# A fitted model's guesses for possibly hypothetical materials (not simulated directly)

* Cu3Au(111)/Y2SiO5(001) (X2 oxyorthosilicate structure): ML-r2SCAN+rVV10 with HSE06 band edges Schottky barrier height for electrons 3.54 eV
* TiN(001)/In2O3(110) (bixbyite structure): ML-r2SCAN+rVV10 with HSE06 band edges Schottky barrier height for electrons -0.55 eV
* Cu(001)/NaF(110) (rock salt structure): ML-r2SCAN+rVV10 with HSE06 band edges Schottky barrier height for electrons 3.41 eV
* CuPd(110) on PbF2(111) (fluorite structure): ML-r2SCAN+rVV10 with HSE06 band edges Schottky barrier height for electrons 2.65 eV
* Al(111) on MgF2(100) (rutile structure): ML-r2SCAN+rVV10 with HSE06 band edges Schottky barrier height for electrons 2.08 eV
* Y(0001) on ZrO2-ended BaZrO3(001) (cubic perovskite structure): ML-r2SCAN+rVV10 with HSE06 band edges Schottky barrier height for electrons 0.30 eV
* Sn(100)/LaScO3(001) (orthorhombic perovskite structure): ML-r2SCAN+rVV10 with HSE06 band edges Schottky barrier height for electrons 2.28 eV
* In(101)/SnO2(100) (rutile structure): ML-r2SCAN+rVV10 with HSE06 band edges Schottky barrier height for electrons -0.67 eV
* Pt(001) on TiO2(110) (brookite structure): ML-r2SCAN+rVV10 with HSE06 band edges Schottky barrier height for electrons 0.80 eV
* Cr(110)/YAlO3(100) (orthorhombic perovskite structure): ML-r2SCAN+rVV10 with HSE06 band edges Schottky barrier height for electrons 2.74 eV
* CuAu(101)/Ga2O3(100) (β-gallia structure): ML-r2SCAN+rVV10 with HSE06 band edges Schottky barrier height for electrons 0.76 eV
* Al3Sc(111)/LiCl(001) (rock salt structure): ML-r2SCAN+rVV10 with HSE06 band edges Schottky barrier height for electrons 3.82 eV
* Sb(0001)/KBr(001) (rock salt structure): ML-r2SCAN+rVV10 with HSE06 band edges Schottky barrier height for electrons 3.12 eV
* Pt(111)/CeO2(111) (fluorite structure): ML-r2SCAN+rVV10 with HSE06 band edges Schottky barrier height for electrons 0.97 eV
* Ni(001) on LiTaO3(10−10) (lithium niobate structure): ML-r2SCAN+rVV10 with HSE06 band edges Schottky barrier height for electrons 1.47 eV
* Al(001)/KCl(110) (rock salt structure): ML-r2SCAN+rVV10 with HSE06 band edges Schottky barrier height for electrons 2.64 eV
* Re(0001)/YVO4(110) (zircon structure): ML-r2SCAN+rVV10 with HSE06 band edges Schottky barrier height for electrons 0.45 eV
* Cu(111)/LaPO4(010) (monazite structure): ML-r2SCAN+rVV10 with HSE06 band edges Schottky barrier height for electrons 3.62 eV
* Pt(001) on NaTaO3(120) (orthorhombic perovskite structure): ML-r2SCAN+rVV10 with HSE06 band edges Schottky barrier height for electrons 1.01 eV
* Tl(0001)/WO3(−101) (monoclinic tungsten trioxide structure): ML-r2SCAN+rVV10 with HSE06 band edges Schottky barrier height for electrons 0.07 eV
* TiN(001)/Y2Si2O7(111) (thortveitite structure): ML-r2SCAN+rVV10 with HSE06 band edges Schottky barrier height for electrons 1.56 eV
* V(110) on MgWO4(010) (wolframite structure): ML-r2SCAN+rVV10 with HSE06 band edges Schottky barrier height for electrons 0.55 eV
* Pt(111)/GeO2(100) (rutile structure): ML-r2SCAN+rVV10 with HSE06 band edges Schottky barrier height for electrons 0.17 eV
* Nb(110)/Li2O(110) (antifluorite structure): ML-r2SCAN+rVV10 with HSE06 band edges Schottky barrier height for electrons 2.59 eV